Task: estimate the ML-r²SCAN with HSE06 band edges result for the V_{Se} defect in ordered Mg₀.₅Zn₀.₅Se [I4̄2d] (remark: further charges may be stable).
Answer: ε(1+/0) − Ev 1.58 eV

Q: What does ML-DD-RSH-CAM give for the V_{O} defect in O₆Ta₃Ti [R3̄] (remark: further charges may be stable)?
A: The ε(1+/0) − Ev is 0.48 eV.

Q: What does ML-DD-RSH-CAM give for In on Cd's site in HgCd2Se3 [Cc] (remark: further charges may be stable)?
A: The ε(1+/0) − Ev is 1.29 eV.

Task: estimate the ML-r²SCAN with HSE06 band edges result for the Nᵢ defect in Ba₅Ge₂N₆ [C2/c] (remark: further charges may be stable).
Answer: ε(1+/0) − Ev 1.07 eV

Q: What does ML-DD-RSH-CAM give for the F_{O} defect in Ge₃O₃Rh₂ [R3̄] (remark: further charges may be stable)?
A: The ε(1+/0) − Ev is 1.02 eV.

Q: What does ML-r²SCAN+rVV10 with HSE06 band edges give for the Cr_{Nb} defect in ordered Ta₀.₅Nb₀.₅Al₀.₅Ga₀.₅Cl₈ [Cmcm] (remark: further charges may be stable)?
A: The ε(1+/0) − Ev is 0.61 eV.

Q: What does ML-DD-RSH-CAM give for the Cdᵢ defect in ordered Hg₀.₅Cd₀.₅S [Pna2₁] (remark: further charges may be stable)?
A: The ε(1+/0) − Ev is 1.67 eV.

Task: estimate the ML-HSE result for O on F's site in BaSb2F12 [P-1] (remark: further charges may be stable).
Answer: ε(1+/0) − Ev 1.59 eV

Task: estimate the ML-DD-RSH-CAM result for the Seᵢ defect in Ga₂S₂Se₂Zn [P1] (remark: further charges may be stable).
Answer: ε(1+/0) − Ev 1.01 eV

Q: What does ML-r²SCAN with HSE06 band edges give for interstitial H in Hf3N4 [I-43d] (remark: further charges may be stable)?
A: The ε(1+/0) − Ev is 1.87 eV.

Task: estimate the ML-HSE result for the Sc_{Ag} defect in AgBaS₃Sc [Cmcm] (remark: further charges may be stable).
Answer: ε(1+/0) − Ev 1.97 eV

Task: estimate the ML-HSE result for the Zr_{Y} defect in yttrium aluminum borate [R32] (remark: further charges may be stable).
Answer: ε(1+/0) − Ev 4.69 eV

Q: What does ML-r²SCAN+rVV10 with HSE06 band edges give for the Li_{Mg} defect in ordered Mg₀.₂₅Cd₀.₇₅S [P4̄3m] (remark: further charges may be stable)?
A: The ε(1+/0) − Ev is 0.36 eV.

Task: estimate the ML-HSE result for F on S's site in ZrS3 [P21/m] (remark: further charges may be stable).
Answer: ε(1+/0) − Ev 1.91 eV

Q: What does ML-DD-RSH-CAM give for the V_{Sb} defect in ordered BeInGe₂Sb₀.₅As₂.₅ [C2] (remark: further charges may be stable)?
A: The ε(1+/0) − Ev is 0.14 eV.

Task: estimate the ML-HSE result for Hf on Ga's site in ZnGa3ON3 [P1] (remark: further charges may be stable).
Answer: ε(1+/0) − Ev 2.62 eV